ML estimates for possibly hypothetical materials (not first-principles results)

We ran ML-r2SCAN+rVV10 on HfSiS/single-layer phosphorene and found that its work of separation without relaxation is 0.31 J m⁻².
When As(0001)/single-layer Bi₂Te₃ is calculated with ML-r2SCAN+rVV10, the work of separation without relaxation is 0.28 J m⁻².
When Pt(111)/single-layer SnO is calculated with ML-r2SCAN+rVV10, the work of separation without relaxation is 2.43 J m⁻².
We ran ML-r2SCAN+rVV10 on Pd(110)/single-layer PtSe₂ and found that its work of separation without relaxation is 1.77 J m⁻².
We ran ML-r2SCAN+rVV10 on Ti₂CCl₂/single-layer PtTe₂ and found that its work of separation without relaxation is 0.22 J m⁻².
We ran ML-r2SCAN+rVV10 on ZrSiS/single-layer Bi₂Se₃ and found that its work of separation without relaxation is 0.30 J m⁻².
When monolayer α-In2Se3 (octahedral In down) on Al(100) is calculated with ML-r2SCAN+rVV10, the work of separation without relaxation is 4.03 J m⁻².
We ran ML-r2SCAN+rVV10 on Pd(111)/single-layer arsenene and found that its work of separation without relaxation is 2.00 J m⁻².